Machine-learned estimates follow: all values approximate what the named method would give, and none is a calculation or measurement. Some random noise has been added.

ML-predicted r2SCAN+rVV10 | the TiAl(101)/rhombohedral trifluoride-type AlF3(01-12) interface with a sheet density of 6.9e14 O atoms per cm² (remark: this method failed a lab check: a work of adhesion's change between two substrates) | relaxed separation work | 0.62 J/m²
The table lists the ML-predicted r2SCAN interfacial work of separation for the Nb(110)/Mo2C(111) (ζ-Fe2N structure) interface after the addition of 4.1 atoms/nm² of Mg (remark: not checked against measurements) as 2.9 J/m².
When VN(001) (rock salt structure) covered first with Mg at a dose of 4.8e14 cm^-2 and then with Ag(111) (remark: not checked against measurements) is treated with ML-predicted r2SCAN, the work of separation is about 1.0 J/m².
Property: neutral-pair binding energy (positive when the pair is more stable than its separate neutral parts); system: the Pt_i defect directly beside a single Ge atom replacing In in zinc-blende InP; ML-predicted HSE06 value: 0.1 eV.
For substitutional Nb on the Zr site immediately neighbouring the Si monovacancy in ZrSiO4, the ML-predicted HSE06 pair binding energy (neutral charge states, negative if unbound) is 4.9 eV.
The entry for the Br_As substitutional defect as a nearest neighbour of one vanadium atom in an interstitial position in zinc-blende BAs records the ML-predicted HSE06 neutral complex binding energy as 1.04 eV.
The ML-predicted HSE06 sequential binding energy (energy with which the preformed neutral cluster holds one further neutral interstitial) for a vacant site bordered by two S in substitutional positions in Ge (Fd-3m) after capturing an extra W atom between lattice sites is about 2.16 eV.
Using ML-predicted r2SCAN, we find that the bulk-to-interface transfer energy (dopant energy at the best interface site minus that in the semiconductor) for the W_i defect at an interface site in the PtAl2/Ge(001) stack (remark: an idealized interface) is -4.2 eV.
Property: defect-pair binding energy; system: substitutional La on the Si site and a single Ru interstitial side by side in SiGe (remark: all defects neutral); ML-predicted HSE06 value: 1.9 eV.
System: Ru on a host lattice site in the first coordination shell of an extra Fe atom between lattice sites in germanium; functional: ML-predicted HSE06; association energy (energy released on pairing, with all species neutral): 1.5 eV.
We consider a single W atom replacing Si in the first coordination shell of the S-on-Si substitution in SiGe, ordered as zinc blende (the real alloy is random) (remark: all defects neutral), for which the ML-predicted HSE06 pair binding energy is 1.75 eV.
The value we adopt for the ML-predicted HSE06 trapping energy (energy released when the neutral cluster binds one more neutral interstitial) of the Au interstitial attached to a single Be4V defect in Si (Fd-3m) is about 4.2 eV.
In the case of germanium containing C occupying one Ge site and a single Pd interstitial as nearest neighbours, the neutral-state binding energy from ML-predicted HSE06 is 0.21 eV.
Based on ML-predicted HSE06, the binding energy for H occupying one Ge site immediately neighbouring Se substituting for Si in SiGe, ordered as zinc blende (the real alloy is random) (remark: all defects neutral) is estimated at 2.8 eV.
Q: What is the ML-predicted r2SCAN bulk-to-interface segregation energy for an interstitial Fe atom at the junction of NiSi2 (fluorite type) and Si(110) (remark: an idealized interface)? A: about -1.7 eV.
The ML-predicted r2SCAN data give the interfacial segregation energy for an interstitial Ru atom at the Si(110) face beneath a layer of Mo (bcc) (remark: an idealized interface) as about -2.7 eV.
The defect-pair binding energy (all species neutral, positive for attraction) that ML-predicted HSE06 assigns to Si substituting for S as a nearest neighbour of O occupying one S site in monolayer WS2 is -0.13 eV.
We report the ML-predicted HSE06 pairwise binding energy for cuprite Cu2O with an extra Zr atom between lattice sites sitting right next to the P_O substitutional defect (remark: all defects neutral) as about 1.58 eV.
